ML-HSE06 gives Zr_Y in YSb3O9 (space group P21/m, #11) (remark: further charges may be stable) a transition level above valence band (+1/0) of 3.49 eV.